Machine-learning estimates, not calculations

{"compound": "Pm-3m RuAl(100) grown on I4/mcm Zr2Si(211)", "method": "ML-r2SCAN+rVV10", "W_sep [J/m²]": 5.58}
{"compound": "Pm-3m Ni3Si(110) grown on Fd-3m MgCu2(111)", "method": "ML-r2SCAN+rVV10", "W_sep [J/m²]": 3.72}
{"compound": "Pnnm PtGe2(101) grown on Im-3m Li(100)", "method": "ML-r2SCAN+rVV10", "W_sep [J/m²]": 2.18}
{"compound": "I41/amd Sn(110) on Pm-3m TaIr3(111)", "method": "ML-r2SCAN+rVV10", "W_sep [J/m²]": 2.97}
{"compound": "R-3m LaCuO2(01-12) grown on Pnma Sn2S3(001)", "method": "ML-r2SCAN+rVV10", "W_sep [J/m²]": 0.48}
{"compound": "Pm-3m FeNi3(100) grown on P-6m2 NbN(10-10)", "method": "ML-r2SCAN+rVV10", "W_sep [J/m²]": 3.5}
{"compound": "Fm-3m TaN(100) on I4/m Ta4N5(100)", "method": "ML-r2SCAN+rVV10", "W_sep [J/m²]": 2.58}
{"compound": "Im-3m Mo(100) grown on I4/mmm Na2HgO2(001)", "method": "ML-r2SCAN+rVV10", "remark": "this method failed a lab check: work of separation", "W_sep [J/m²]": 2.82}
{"compound": "Pnma Co2Si(001) grown on Imma BaPbO3(121)", "method": "ML-r2SCAN+rVV10", "remark": "this method failed a lab check: work of separation", "W_sep [J/m²]": 3.5}
{"compound": "Fd-3m SrPd2(100) grown on Fm-3m ScSb(100)", "method": "ML-r2SCAN+rVV10", "W_sep [J/m²]": 1.73}
{"compound": "Fm-3m Ni(110) grown on P4/mmm TiAlN2(110) [rock salt (100)]", "method": "ML-r2SCAN+rVV10", "W_sep [J/m²]": 2.71}
{"compound": "P6_422 TaSi2(10-11) grown on P4_2/mnm MoO2(001)", "method": "ML-r2SCAN+rVV10", "W_sep [J/m²]": 2.27}